A fitted model's guesses for possibly hypothetical materials (not calculations)

Calculations on CaSb₂SnTe₄ (P2/m) (T/K = 300) with ML-r2SCAN+rVV10 yield a lattice thermal conductivity without isotope scattering of 1.25 W/m-K. With ML-r2SCAN, we obtain for WMo₂Se₂S₄ (P6̄m2) a mean κ_lat at 300 K with no phonon–isotope scattering (r2SCAN phonon BTE) of 81 W/m-K.